Estimates for ideal, clean interfaces

cubic LaB6(111)/rhombohedral B13C2(01-12) junction / ML-predicted r2SCAN+rVV10 / ideal work of separation (W_sep): 2.92 J/m²
cubic MgAu(110)/cubic YB12(110) junction / ML-predicted r2SCAN+rVV10 / ideal work of separation (W_sep): 2.16 J/m²
HfO2(001) [Pbca]/cubic BeS(100) junction / ML-predicted r2SCAN+rVV10 / ideal work of separation (W_sep): 1.59 J/m²
cubic ThN(111)/tetragonal Mo5Ge3(101) junction / ML-predicted r2SCAN+rVV10 / ideal work of separation (W_sep): 3.47 J/m²
P63mc CdS(10-10) on Cmc21 Cs2Se3(110) / ML-predicted r2SCAN+rVV10 / ideal work of separation (W_sep): 0.47 J/m²
AuCu3-type TmIn3(110)/post-perovskite CaPtO3(110) junction / ML-predicted r2SCAN+rVV10 (remark: this method failed a lab check: work of separation) / ideal work of separation (W_sep): 3.94 J/m²
orthorhombic Ti6Ge5(110)/cubic YMg(111) junction / ML-predicted r2SCAN+rVV10 / ideal work of separation (W_sep): 3.08 J/m²
MAX-phase Zr2InN(0001)/hexagonal AuSn(0001) junction / ML-predicted r2SCAN+rVV10 / ideal work of separation (W_sep): 3.48 J/m²